Surrogate-model predictions

compound  theory  remark  W$_{sep}$ [J m⁻²]
rhombohedral Sb(0001)/orthorhombic YSi(010)  surrogate r2SCAN+rVV10  -  1.21
hexagonal NbN(10$\bar{1}$2)/fcc Ag(111)  surrogate r2SCAN+rVV10  -  2.58
monoclinic Cu$_{2}$GeS$_{3}$(010)/trigonal HfS$_{2}$(0001)  surrogate r2SCAN+rVV10  -  0.23
orthorhombic FeAl$_{3}$Si$_{2}$(001)/fcc Ag(100)  surrogate r2SCAN+rVV10  -  2.28
cubic LuS(100)/orthorhombic Cu$_{2}$SnTe$_{3}$(101)  surrogate r2SCAN+rVV10  -  0.93
orthorhombic Nb$_{3}$B$_{4}$(001)/sulvanite-type Cu$_{3}$TaTe$_{4}$(110)  surrogate r2SCAN+rVV10  this method failed a lab check: work of separation  2.15
tetragonal Sn(100)/rhombohedral KLaS$_{2}$(10$\bar{1}$4)  surrogate r2SCAN+rVV10  this method failed a lab check: work of separation  0.48
L21 Co$_{2}$FeAl(111)/tetragonal InBi(001)  surrogate r2SCAN+rVV10  -  2.26